{"compound": "F₈InRb₂Tl", "space_group": "Pnma", "method": "ML-DFT-r2SCAN", "birefringence": 0.028}
{"compound": "GaN₆Ta₃", "space_group": "R3̄", "method": "ML-DFT-r2SCAN", "birefringence": 0.227}
{"compound": "AuIn₂O₂₇P₃Ta₆", "space_group": "P2/m", "method": "ML-DFT-HSE06", "birefringence": 0.134}
{"compound": "Ca2Pt5N8", "space_group": "Cc", "method": "ML-DFT-r2SCAN", "birefringence": 0.597}